Predictions of a model fitted to DFT for known or invented materials (not calculations).

Fm-3m Mg2Ge(110) on I4/mcm SrS2(112) by ML-r2SCAN+rVV10 with HSE06 band edges => valence offset (film less substrate) 1.43 eV
hexagonal GaS (0001)/rock-salt KF (100) interface by ML-r2SCAN+rVV10 with HSE06 band edges => valence offset (film less substrate) 1.93 eV
half-Heusler YPtSb (110)/hexagonal Si3N4 (10-10) interface by ML-r2SCAN+rVV10 with HSE06 band edges => valence offset (film less substrate) 2.42 eV
Pm-3m KMgF3(110) on Cmce BaSiN2(010) by ML-r2SCAN+rVV10 with HSE06 band edges => valence offset (film less substrate) -7.24 eV
P4/nmm SnO(001) on Fm-3m LaN(100) by ML-r2SCAN+rVV10 with HSE06 band edges => valence offset (film less substrate) 0.01 eV
palmierite-type Ba3V2O8 (01-12)/ilmenite-type CaSnO3 (10-14) interface, fit 3 by ML-r2SCAN+rVV10 with HSE06 band edges => valence offset (film less substrate) -0.12 eV
Fd-3m Si(111) on P-4m2 AlGaAs2(100) [zincblende (110)] by ML-r2SCAN+rVV10 with HSE06 band edges => valence offset (film less substrate) 0.36 eV
rhombohedral RbLaSe2 (10-14)/cubic SiC2N4 (111) interface by ML-r2SCAN+rVV10 with HSE06 band edges => valence offset (film less substrate) 1.38 eV
monoclinic Al2O3 (100)/spinel MgSc2S4 (110) interface, fit 2 by ML-r2SCAN+rVV10 with HSE06 band edges => valence offset (film less substrate) -1.56 eV
P63/mmc InGaO3(10-12) on Fm-3m ZrO2(111) by ML-r2SCAN+rVV10 with HSE06 band edges => valence offset (film less substrate) -0.50 eV
P21/m ZrSe3(001) on P-4m2 AlInAs2(100) [zincblende (110)] by ML-r2SCAN+rVV10 with HSE06 band edges => valence offset (film less substrate) -0.46 eV
rhombohedral AgInO2 (01-12)/cubic GeTe (100) interface by ML-r2SCAN+rVV10 with HSE06 band edges => valence offset (film less substrate) -2.00 eV
Fm-3m SnTe(111) on Pm-3m BaZrO3(110) by ML-r2SCAN+rVV10 with HSE06 band edges => valence offset (film less substrate) 3.64 eV
P-43m Cu3TaTe4(100) on Fdd2 Sr3As4(110) by ML-r2SCAN+rVV10 with HSE06 band edges => valence offset (film less substrate) -0.44 eV
hexagonal Sc2O2S (0001)/monoclinic ScAl3N4 (010) [wurtzite (11-20)] interface by ML-r2SCAN+rVV10 with HSE06 band edges => valence offset (film less substrate) 0.36 eV
P21/m HfSe3(001) on Pnma LaYO3(001), fit 2 by ML-r2SCAN+rVV10 with HSE06 band edges => valence offset (film less substrate) 0.44 eV
monoclinic BiO2 (100)/trigonal SiO2 (01-11) interface by ML-r2SCAN+rVV10 with HSE06 band edges => valence offset (film less substrate) 2.26 eV
cubic GaSb (111)A/monoclinic La2Si2O7 (001) interface by ML-r2SCAN+rVV10 with HSE06 band edges => valence offset (film less substrate) 4.19 eV
rhombohedral TiNb3O6 (10-11)/cubic Si (100) interface by ML-r2SCAN+rVV10 with HSE06 band edges => valence offset (film less substrate) -0.61 eV
cubic C (110)/cubic RbBr (110) interface by ML-r2SCAN+rVV10 with HSE06 band edges => valence offset (film less substrate) 0.26 eV
cubic KBr (100)/cubic Li2Te (110) interface by ML-r2SCAN+rVV10 with HSE06 band edges => valence offset (film less substrate) -2.47 eV
rhombohedral LaAlO3 (0001)/orthorhombic AgCu2PS4 (110) interface by ML-r2SCAN+rVV10 with HSE06 band edges => valence offset (film less substrate) -2.07 eV
I4/mmm Ca4Bi2O(001) on P21/c Ca3WO6(010), fit 2 by ML-r2SCAN+rVV10 with HSE06 band edges => valence offset (film less substrate) 4.24 eV
rock-salt LiF (100)/B1 NaI (110) interface by ML-r2SCAN+rVV10 with HSE06 band edges => valence offset (film less substrate) -4.11 eV
SiO2 (001) [P41212]/orthorhombic K2S3 (010) interface by ML-r2SCAN+rVV10 with HSE06 band edges => valence offset (film less substrate) -3.60 eV
P-3m1 AgScSe2(10-12) on I-42d ZnCN2(100) by ML-r2SCAN+rVV10 with HSE06 band edges => valence offset (film less substrate) 1.91 eV
P-31m SrSb2O6(11-20) on P-3m1 TiS2(0001) by ML-r2SCAN+rVV10 with HSE06 band edges => valence offset (film less substrate) -2.61 eV
F-43m AlAs(110) on P63/mmc MoO2(0001) by ML-r2SCAN+rVV10 with HSE06 band edges => valence offset (film less substrate) 0.31 eV
cubic ScNiSb (110)/cubic Si (100) interface, fit 3 by ML-r2SCAN+rVV10 with HSE06 band edges => valence offset (film less substrate) 0.43 eV
trigonal SrZn2P2 (10-11)/orthorhombic MoO3 (100) interface by ML-r2SCAN+rVV10 with HSE06 band edges => valence offset (film less substrate) 2.95 eV
orthorhombic PdSe2 (001)/orthorhombic BaTiO3 (100) interface by ML-r2SCAN+rVV10 with HSE06 band edges => valence offset (film less substrate) 1.89 eV
rhombohedral Ca2AsI (10-14)/cubic ScPdSb (110) interface by ML-r2SCAN+rVV10 with HSE06 band edges => valence offset (film less substrate) -1.48 eV